A fitted model's guesses for materials that may not exist.

Q: What does ML-r2SCAN+rVV10 give for BeCO3 [No. 176]?
A: The electron band mass is 1.46 mₑ.

Q: What does ML-r2SCAN give for Zn2PbS4 [No. 121]?
A: The electron band mass is 0.247 mₑ.

Q: What does ML-r2SCAN+rVV10 give for ScRhSe4 [No. 8]?
A: The electron band mass is 0.59 mₑ.

Task: estimate the ML-r2SCAN+rVV10 result for Cs2KSmCl6 [No. 225].
Answer: electron band mass 1.59 mₑ

Q: What does ML-HSE06 with spin-orbit coupling where it matters, over all directions give for Hf2O2(TeO3) [P1] (carriers: electrons)?
A: The electron band mass is 0.94 mₑ.

Task: estimate the ML-HSE06 with spin-orbit coupling where it matters, over all directions result for Sr6Ga2O8(O2) [No. 87].
Answer: electron band mass 0.70 mₑ

Task: estimate the ML-HSE06 with spin-orbit coupling where it matters, over all directions result for Sr3ZrTi2Sn3S12 [No. 15] (carriers: electrons).
Answer: electron band mass 1.49 mₑ

Task: estimate the ML-r2SCAN+U result for Sc6O11 [No. 2].
Answer: electron band mass 3.4 mₑ

Q: What does ML-r2SCAN+rVV10 give for C7H14INO6 [No. 2]?
A: The electron band mass is 7.5 mₑ.

Task: estimate the ML-r2SCAN+U result for MnMoF5 [No. 15].
Answer: electron band mass 1.03 mₑ

Q: What does ML-r2SCAN give for RuOsSi4 [Pmm2]?
A: The electron band mass is 0.74 mₑ.

Task: estimate the ML-r2SCAN+rVV10 result for Ni18H30Ag6N4O18S2 [No. 2].
Answer: electron band mass 1.36 mₑ